SrTe12 in I4/mmm by ML-r²SCAN => lowest bulk plasmon energy 7.5 eV
LaMg2GeAs in I4mm by ML-r²SCAN => lowest bulk plasmon energy 13.5 eV